# A fitted model's guesses for materials that may not exist (not calculations)

- Y12Pd6Ga in Im-3: ML-r2SCAN optical absorption per unit volume of a small spherical particle in water between 700 and 1350 nm 5.56 μm²/μm³
- Ni3Pt4Al in I4/mmm: ML-r2SCAN optical absorption per unit volume of a small spherical particle in water between 700 and 1350 nm 3.81 μm²/μm³
- Al5Cr6Mo in Immm: ML-r2SCAN optical absorption per unit volume of a small spherical particle in water between 700 and 1350 nm 3.77 μm²/μm³
- Rh4Al5Pt in C2/m: ML-r2SCAN optical absorption per unit volume of a small spherical particle in water between 700 and 1350 nm 6.30 μm²/μm³
- BaRh4Zn8 in I4/mmm: ML-r2SCAN optical absorption per unit volume of a small spherical particle in water between 700 and 1350 nm 6.33 μm²/μm³
- La3Zn3P2 in Cmcm: ML-r2SCAN optical absorption per unit volume of a small spherical particle in water between 700 and 1350 nm 8.16 μm²/μm³
- Sr2Ag4ZnGa3 in P-4m2: ML-r2SCAN optical absorption per unit volume of a small spherical particle in water between 700 and 1350 nm 4.10 μm²/μm³
- BaMgAg2Ga in Imm2: ML-r2SCAN optical absorption per unit volume of a small spherical particle in water between 700 and 1350 nm 4.90 μm²/μm³